Machine-learning estimates, not calculations

Compound	Symmetry	Case	Theory	Remark	Result
α-Al2O3	-	substitutional Ag on the Al sublattice diffusing with a Al vacancy [-4]	ML-estimated r2SCAN	-	migration barrier 2.4 eV
4H-SiC	P63mc	Al in place of one Si atom paired with a Ni interstitial	surrogate HSE06	-	pair binding energy (Al_Si(-1) + Ni_i(+1) → Al_Si–Ni_i(0)) 0.88 eV
monoclinic HfO2	P21/c	interstitial Li atom and interstitial Be on neighbouring sites	estimated HSE06	shallow levels aren't counted	transition level above valence band (+3/+1) 4.07 eV
alpha-quartz SiO2	-	Ca on the Si sublattice as a nearest neighbour of one C atom in an interstitial position	ML-estimated HSE06	-	pair binding energy (Ca_Si(-2) + C_i(-2) → Ca_Si–C_i(-4)) -1.67 eV
β-Ga2O3	-	nearest-neighbour configuration of one Se atom in place of a host O atom and Mg at a site normally held by Ga	ML-estimated HSE06	shallow levels aren't counted	thermodynamic charge transition level (+1/-1) from the valence band 1.97 eV